La$_{2}$Sc$_{4}$Ge$_{3}$Se$_{15}$ [C2/m, no. 12] was studied in ML-r²SCAN+rVV10, where its mean lattice thermal conductivity with one isotope of each element at 300 K by the Boltzmann equation in r2SCAN equals 0.93 W/(m K).
a RhAs contact on AlGaN$_{2}$(000$\bar{1}$) was studied in ML-r²SCAN with HSE06 band edges (remark: this method failed a lab check), where its electron barrier equals 2.39 eV.
Within ML-DFT-r2SCAN, NbCoNiGa intermetallic [I$\bar{4}$m2, no. 119] is found to have a plasma frequency of 2.03 eV.
Within ML-RPBE, the (0001) surface of In2PS2 [R-3m] is found to have an adsorption energy of H by RPBE of 0.77 eV.